Machine-learning estimates, not calculations

| Compound | Theory | Remark | Separation work [J/m2] |
|---|---|---|---|
| Sc3InN (100)/TiN (100) interface | surrogate r²SCAN+rVV10 | - | 1.55 |
| AlAs (100)/MgBe2N2 (10-11) interface | surrogate r²SCAN+rVV10 | - | 0.89 |
| F-43m BeTe(111)B on Fm-3m PbF2(111) | surrogate r²SCAN+rVV10 | - | 0.69 |
| XeF4 (10-2)/KZnF3 (110) interface | surrogate r²SCAN+rVV10 | - | 0.65 |
| Fm-3m Co2MnSi(110) on P4/nmm SmSF(001) | surrogate r²SCAN+rVV10 | this method failed a lab check: work of separation | 1.43 |
| NbAs (103)/LaMg (100) interface | surrogate r²SCAN+rVV10 | - | 2.36 |
| Ti2GaN (0001)/SnO2 (100) interface | surrogate r²SCAN+rVV10 | this method failed a lab check: work of separation | 5.22 |
| ZrSe2 (0001)/RbLaSe2 (10-14) interface | surrogate r²SCAN+rVV10 | - | 0.35 |
| WS2 (0001)/SrZn2As2 (10-11) interface | surrogate r²SCAN+rVV10 | - | 0.41 |
| ScPt3 (111)/Cr2AlC (0001) interface | surrogate r²SCAN+rVV10 | - | 5.17 |
| As2Te3 (100)/TlInS2 (0001) interface | surrogate r²SCAN+rVV10 | - | 0.22 |
| ThP (100)/RbHoS2 (0001) interface | surrogate r²SCAN+rVV10 | this method failed a lab check: work of separation | 0.17 |
| NaScO2 (0001)/Nb2O5 (100) interface | surrogate r²SCAN+rVV10 | - | 0.65 |
| hexagonal YSi2 (10-11)/Pd3S (001) interface | surrogate r²SCAN+rVV10 | - | 2.66 |
| ZrAl3 (001)/PbS (100) interface | surrogate r²SCAN+rVV10 | this method failed a lab check: work of separation | 1.15 |
| Nb (111)/BaS3 (100) interface | surrogate r²SCAN+rVV10 | this method failed a lab check: work of separation | 4.05 |